# Approximate values from a learned model for possibly hypothetical materials (not calculations)

When a CuRh₂S₄(100) slab (space group Fd-3m) is calculated with ML-RPBE, the adsorption energy of atomic hydrogen at the GGA-RPBE level is -0.38 eV.
When a Coᵢ center in YCrO₄F (space group C2/m) (in the growth regime where the defect forms most readily) is calculated with ML-r2SCAN with HSE06 band edges (remark: further charges may be stable), the energy of defect formation with the Fermi level at the gap centre is 0.22 eV.
We ran ML-DFT-r2SCAN on Rb₃Mg₈Bi₉O₄ (space group P4/mmm) and found that its modulus of elasticity in shear is 13.8 GPa.
We ran ML-r2SCAN+U and HSE06 on Mn₂NpO₂(PO₄)₂ (space group P1) and found that its static relative permittivity is 9.4.
We ran ML-r2SCAN+rVV10 with HSE06 band edges on P63mc PbI2(0001) [4H polytype] on I-42d ZnSnP2(110) and found that its valence band offset Ev(PbI₂) − Ev(ZnSnP₂) is -1.21 eV.
When ScIn₃S₆ (space group R3) is calculated with ML-DFT-r2SCAN, the electronic part of the relative permittivity at the r²SCAN level is 7.76.
We ran ML-DFT-r2SCAN on Th₂MoOs₃ (space group R-3m) and found that its modulus of elasticity in shear is 40.0 GPa.
When Pd(001) bonded to MgF₂(110) (rutile structure) is calculated with ML-r2SCAN+rVV10 with HSE06 band edges, the n-SBH is 3.41 eV.
We ran ML-r2SCAN+rVV10 with HSE06 band edges on Zn(0001) bonded to PbF₂(110) (fluorite structure) and found that its n-SBH is 2.15 eV.
We ran ML-DFT-r2SCAN on amorphous Ge50Sb18Si8S24 (remark: a learned potential made the glass) and found that its DC dielectric constant is 22.0.
When the interface between La₃Sb and amorphous ZrO₂, interfacial oxygen 4.5 nm⁻² is calculated with ML-DFT-r2SCAN (remark: a learned potential made the glass), the unrelaxed work of separation is 4.10 J m-2.
We ran ML-r2SCAN+rVV10 with HSE06 band edges on monolayer PtSe2 on RuAl(110) (remark: this method failed a lab check) and found that its n-SBH is 1.11 eV.
When CaCu(CO3)2 (space group P-1) is calculated with ML-DFT-r2SCAN, the hole effective mass is 5.4 m_0.
When orthorhombic ScAlN₂(100) [wurtzite (11-20)] on an orthorhombic Gd₃NbO₇(111) substrate is calculated with ML-r2SCAN+rVV10 (remark: this method failed a lab check), the interface separation energy is 2.15 J m-2.
When Cu₃Mo (space group Cmcm) is calculated with ML-DFT-r2SCAN, the plasma frequency ωp is 4.65 eV.
We ran ML-DFT-r2SCAN on CsTlCaSi4O10 (space group P-1) and found that its static relative permittivity is 8.1.
We ran an ML model of a dielectric-dependent hybrid + spin-orbit coupling on the junction between β-Al₁.₅In₀.₂₅Ga₀.₂₅O₃ and β-Al₀.₅In₀.₂₅Ga₁.₂₅O₃ on a (001) β-Al₀.₂₅Ga₁.₇₅O₃ substrate (remark: this method failed a lab check) and found that its valence band offset Ev(β-Al₁.₅In₀.₂₅Ga₀.₂₅O₃) − Ev(β-Al₀.₅In₀.₂₅Ga₁.₂₅O₃) is -0.35 eV.
We ran ML-DFT-HSE06 on cesium sodium lanthanum chloride (space group P-6m2) and found that its estimated Eg is 6.33 eV.
We ran ML-r2SCAN+rVV10 on BeZnSn₂As₄ (space group I-42m) (at T = 300 K) and found that its lattice thermal conductivity κl in the absence of isotopic disorder is 22.1 W/m·K.
We ran ML-DFT-r2SCAN on crystalline MoZrC2 on amorphous Al2O3 (remark: a learned potential made the glass; this method failed a lab check) and found that its EWF is 3.96 eV.
We ran ML-RPBE on a Sc₃Sb₂Te(10-11) slab (space group P-3m1) and found that its adsorption energy of atomic hydrogen at the GGA-RPBE level is 0.17 eV.
We ran ML-DFT-r2SCAN on CaSn(PO₄)₂ (space group C2/m) and found that its hole effective mass is 2.28 m_0.
We ran ML-r2SCAN+rVV10 on a stack of two SnFeS₃ monolayers (remark: this method failed a lab check) and found that its separation work is 0.311 J m-2.
When the interface between SnHf and amorphous HfO₂ is calculated with ML-DFT-r2SCAN (remark: a learned potential made the glass), the unrelaxed work of separation is 1.80 J m-2.
We ran ML-DFT-r2SCAN on a-Sn–Ti–Se–S (24 at.% Sn, 10 at.% Ti, 53 at.% Se and 13 at.% S) (remark: a learned potential made the glass) and found that its DC dielectric constant is 19.0.
We ran ML-RPBE on an ErPtIn(20-21) slab (space group P-62m) and found that its surface energy is 1.00 J m-2.
When the junction between BaHfₓTi₁₋ₓO₃ (x = 0.25) and NaSbO₃ on a (001) KTaO₃ substrate is calculated with an ML model of a dielectric-dependent hybrid + spin-orbit coupling (remark: this method failed a lab check), the valence band offset Ev(BaHf₀.₂₅Ti₀.₇₅O₃) − Ev(NaSbO₃) is 0.59 eV.
We ran ML-r2SCAN+rVV10 on amorphous calcium barium oxide (Ca₀.₇₈Ba₀.₂₂O) (remark: a learned potential made the glass) and found that its ΔE_form is -2.87 eV per atom.
When the junction between InₓGa₁₋ₓSb (x = 0.25) and AlP₁₋ₓSbₓ (x = 0.75) on a (001) AlSb substrate is calculated with ML-HSE06 + spin-orbit coupling (remark: this method failed a lab check), the conduction band offset Ec(AlP₀.₂₅Sb₀.₇₅) − Ec(In₀.₂₅Ga₀.₇₅Sb) is 0.26 eV.
We ran ML-DFT-r2SCAN on the (411) surface of Mg5Tl2In (space group I4/mcm) and found that its electron work function is 3.78 eV.
We ran ML-r2SCAN+rVV10 with HSE06 band edges on Re(0001) bonded to GaPO₄(01−12) (berlinite structure) and found that its n-SBH is 2.62 eV.
When the (10-10) surface of Ba3Zr2TiO9 (space group P3m1) is calculated with ML-DFT-r2SCAN, the surface energy is 1.20 J m-2.